The (112) surface of CaVAs [I41md] was studied in an ML model of the study of adsorption in HSE06 (starting from r2SCAN+rVV10's structures), where its ΔE_S* (HSE06) equals -2.86 eV.
a (0 0 1)-oriented Gd12Zr12Ni11B4Pt33 surface [#10] was studied in ML-r2SCAN, where its F adsorption energy (r2SCAN) equals -2.16 eV.
Within ML-r2SCAN, a (1 0 1)-oriented ZrZn11 surface [#141] is found to have an O adsorption energy (r2SCAN) of -1.30 eV.
a (1 1 2)-oriented ZrS5 surface [#63] was studied in ML-r2SCAN, where its H adsorption energy (r2SCAN) equals 0.36 eV.
Within ML-RPBE, the (100) surface of Ge3Te2S6 [Cccm] is found to have a hydrogen adsorption energy calculated with the RPBE functional of 0.51 eV.
Within an ML model of the study of adsorption in HSE06 (starting from r2SCAN's structures), a (0 0 1)-oriented Co3Cu5 surface [#123] is found to have a ΔE_H* (HSE06) of -0.19 eV.
a (1 1 1)-oriented La3Ni5 surface [#63] was studied in ML-RPBE, where its DFT-RPBE OH adsorption energy equals -1.64 eV.
Within ML-RPBE, a (0 2 1)-oriented Y3Sc7Ga3Rh6 surface [#6] is found to have a nitrogen adsorption energy calculated with the RPBE functional of -1.62 eV.
Within ML-r2SCAN, a (11-20)-oriented DyCdIn surface [#189] is found to have a r²SCAN adsorption energy of CO of -1.65 eV.
Within ML-r2SCAN, a (1 0 -1)-oriented NiRhCu surface [#11] is found to have a H adsorption energy (r2SCAN) of -0.60 eV.
The (310) surface of SrTa3C4 [Pm-3m] was studied in ML-RPBE, where its hydrogen adsorption energy calculated with the RPBE functional equals -0.64 eV.
Within ML-r2SCAN, the (110) surface of Zr2NbC3 [Immm] is found to have a r²SCAN adsorption energy of H2O of -0.58 eV.
Within ML-r2SCAN, the (22-1) surface of CsScAl6Si3Te5 [P-1] is found to have a H adsorption energy (r2SCAN) of -0.34 eV.
Within ML-r2SCAN, a (1 1 2)-oriented NiGe surface [#62] is found to have a H adsorption energy (r2SCAN) of -0.31 eV.
Within ML-RPBE, a (20-21)-oriented Y3RhIn3Ge2 surface [#189] is found to have an oxygen adsorption energy calculated with the RPBE functional of -1.61 eV.
a (0 1 0)-oriented FeAl2Ge surface [#63] was studied in ML-RPBE, where its hydrogen adsorption energy calculated with the RPBE functional equals -0.18 eV.
Within ML-RPBE, the (11-20) surface of Zr2Zn3Pd [R-3m] is found to have a DFT-RPBE OH adsorption energy of -1.61 eV.
a (10-12)-oriented GaSe surface [#194] was studied in an ML model of the study of adsorption in HSE06 (starting from r2SCAN's structures), where its H2O adsorption energy (HSE06) equals -0.72 eV.
Within ML-RPBE, the (100) surface of La2Sc2SnSiO [C2/m] is found to have a nitrogen adsorption energy calculated with the RPBE functional of -1.03 eV.
a (0 0 1)-oriented Ga5Os5Pt12 surface [#8] was studied in ML-RPBE, where its DFT-RPBE OH adsorption energy equals 0.22 eV.
Within ML-RPBE, a (2 1 1)-oriented Hf2CrN3 surface [#139] is found to have a carbon adsorption energy calculated with the RPBE functional of 2.34 eV.
Within ML-BEEF-vdW, on RPBE's structures, the (110) surface of Pd2CuRh [P4/nmm] is found to have an adsorption energy ΔE_F calculated with the BEEF-vdW functional of 0.11 eV.
a (0 1 1)-oriented Dy2Co3Si5 surface [#72] was studied in ML-RPBE, where its hydrogen adsorption energy calculated with the RPBE functional equals -0.42 eV.
a (0 1 0)-oriented Cd2Zr3O8 surface [#12] was studied in an ML model of the study of adsorption in HSE06+D4 (starting from r2SCAN's structures), where its Cl adsorption energy (HSE06+D4) equals 0.49 eV.
Within an ML model of the study of adsorption in HSE06 (starting from r2SCAN's structures), a (1 0 1)-oriented Ta4MoRh surface [#123] is found to have a ΔE_H* (HSE06) of -1.00 eV.
Within an ML model of the study of adsorption in HSE06+D4 (starting from r2SCAN's structures), a (2 3 0)-oriented In15PdGe15 surface [#31] is found to have a H adsorption energy (HSE06+D4) of -0.40 eV.
a (1 0 0)-oriented V3AlN surface [#221] was studied in an ML model of the study of adsorption in HSE06 (starting from r2SCAN's structures), where its OH adsorption energy (HSE06) equals -1.52 eV.
Within ML-r2SCAN, a (1 0 0)-oriented Hf5Nb4C6 surface [#12] is found to have a r²SCAN adsorption energy of CH3 of -0.76 eV.
Within ML-r2SCAN, a (10-12)-oriented NdPdAs surface [#194] is found to have a C adsorption energy (r2SCAN) of 2.99 eV.
Within ML-r2SCAN, the (100) surface of Mg6GeO8 [Fm-3m] is found to have a N adsorption energy (r2SCAN) of 2.31 eV.
Within ML-RPBE, the (001) surface of Y9P5O5 [P4/n] is found to have a nitrogen adsorption energy calculated with the RPBE functional of -0.17 eV.
Within an ML model of the study of adsorption in HSE06 (starting from r2SCAN's structures), a (0 0 1)-oriented TaW2Be4 surface [#71] is found to have a CH3 adsorption energy (HSE06) of -0.25 eV.